# Machine-learning estimates for real and hypothetical materials

At the ML-r²SCAN+rVV10 level, CaMn2Bi2 (space group P-3m1) shows a bulk modulus of 43.2 GPa. At the ML-r²SCAN+rVV10 level, SrCaGa4I8 (space group I-4) shows a bulk modulus of 16.3 GPa. According to ML-r2SCAN, MgIrSr4 (space group P6/mmm) has a bulk modulus of 20.8 GPa. At the ML-r²SCAN+rVV10 level, In4Ga4Te9S3 (space group P-1) shows a bulk modulus of 24.3 GPa.